Formula  Space group  Case  Method  Remark  Result
AlAs(001)/LaCu₂ interface  -  -  ML-r²SCAN with HSE06 band edges  this method failed a lab check  electron barrier 0.5 eV
Ca16 Fe1 Ni7 Pd16  No. 71  (001) surface plane  ML-r²SCAN  -  adsorption energy of OH by r2SCAN -1.9 eV
amorphous La41As39Y20 oxide  -  -  ML-r²SCAN  a learned potential made the glass  estimated gap with tail states 3.9 eV
Al1 Li2 Ni1 O4  No. 10  (001) surface plane, from the bulk band edges  ML-r²SCAN+U  -  ionization energy 3.6 eV